Approximate values from a learned model for possibly hypothetical materials (not first-principles results):

Calculations on a β-(Al₀.₃₇₅Ga₀.₆₂₅)₂O₃/β-(Al₀.₇₅In₀.₂₅)₂O₃ heterostructure (substrate: β-Al₁.₅Ga₀.₅O₃(2̄01)) with an ML model of a dielectric-dependent hybrid+SOC (remark: this method failed a lab check) yield a barrier height for holes going from β-Al₀.₇₅Ga₁.₂₅O₃ to β-Al₁.₅In₀.₅O₃ of -0.17 eV.
With ML-r²SCAN+rVV10 with HSE06 band edges, we obtain for P6/mmm YB2(11-20) on Cc BiScO3(010) (remark: this method failed a lab check) an electron Schottky barrier of 0.60 eV.
With ML-r²SCAN with HSE06 band edges, we obtain for MgY in contact with F-terminated diamond(110) (remark: this method failed a lab check) an electron Schottky barrier of 0.88 eV.
Calculations on the (100) surface plane of PbTlTi (space group No. 70) with ML-DFT (r2SCAN) yield a surface energy of 0.62 J/m².